Estimates from a network trained on simulations for real and hypothetical materials:

[ML-r²SCAN] SnGaMo₄C₂ [P6̄m2]: Drude plasma frequency = 4.94 eV
[ML-r2SCAN+rVV10] a-Ag₂₆Ga₁₃Se₆₁ (remark: a learned potential made the glass): density (d) = 5.91 g/cm^3
[ML-r²SCAN] In₂GeSe₄ [Pnma]: static εr = 19.4
[ML-r2SCAN+rVV10 with HSE06 band edges] Pnnm CuSe2(010) on R-3m MgCN2(01-12) (remark: this method failed a lab check): electron barrier height = 4.03 eV